Machine-learning estimates, not calculations

At the surrogate r2SCAN+rVV10 level, the HfO₂(010) (Pbca)/BaS(100) (Fm3̄m) interface shows a W_sep of 0.94 J/m2. At the surrogate r2SCAN+rVV10 level, Fd-3m HfMo2(111) on P63/mmc Ti(10-11) shows a W_sep of 5.64 J/m2. At the surrogate r2SCAN+rVV10 level, the HfSiS(001) (P4/nmm)/TiSi(110) (Pnma) interface shows a W_sep of 0.83 J/m2. According to surrogate r2SCAN+rVV10, Cmcm Y3Ge4(001) on C2/c SrGa4O7(001) (remark: this method failed a lab check: work of separation) has a W_sep of 1.64 J/m2.